Machine-learning estimates, not calculations

ML-estimated r2SCAN+rVV10 run on bcc tantalum(100)/rhombohedral barium hexafluorotitanate (01-12) interface (remark: this method failed a lab check: work of separation) finished: ideal work of separation (W_sep) = 1.2 J m⁻²
ML-estimated r2SCAN+rVV10 run on monoclinic hafnium tritelluride (001)/413 MAX phase AlTi4N3(0001) interface finished: ideal work of separation (W_sep) = 2.46 J m⁻²
ML-estimated r2SCAN+rVV10 run on rock-salt terbium arsenide (100)/bcc sodium(110) interface finished: ideal work of separation (W_sep) = 0.83 J m⁻²
ML-estimated r2SCAN+rVV10 run on hexagonal beryllium(0001)/fcc platinum(100) interface finished: ideal work of separation (W_sep) = 5.28 J m⁻²
ML-estimated r2SCAN+rVV10 run on orthorhombic palladium monosilicide (111)/orthorhombic Y4C5(010) interface finished: ideal work of separation (W_sep) = 3.24 J m⁻²
ML-estimated r2SCAN+rVV10 run on B2 TiTc(110)/hexagonal potassium bismuthide (10-10) interface (remark: this method failed a lab check: work of separation) finished: ideal work of separation (W_sep) = 0.85 J m⁻²
ML-estimated r2SCAN+rVV10 run on P42/nmc HfO2(001) on P-3m1 Pr2O2Se(0001) finished: ideal work of separation (W_sep) = 1.52 J m⁻²
ML-estimated r2SCAN+rVV10 run on fcc silver(100)/monoclinic bismuth vanadate (110) interface (remark: this method failed a lab check: work of separation) finished: ideal work of separation (W_sep) = 0.74 J m⁻²
ML-estimated r2SCAN+rVV10 run on C15 HfMo2(111)/cubic yttrium dodecaboride (111) interface finished: ideal work of separation (W_sep) = 8.05 J m⁻²
ML-estimated r2SCAN+rVV10 run on tetragonal iron platinum (001)/antiperovskite Ti3InN(100) interface finished: ideal work of separation (W_sep) = 4.73 J m⁻²
ML-estimated r2SCAN+rVV10 run on cubic iron(II,III) oxide (111)/bcc sodium(100) interface finished: ideal work of separation (W_sep) = 1.68 J m⁻²
ML-estimated r2SCAN+rVV10 run on L12 VRh3(100)/cubic ZrRu(100) interface finished: ideal work of separation (W_sep) = 4.81 J m⁻²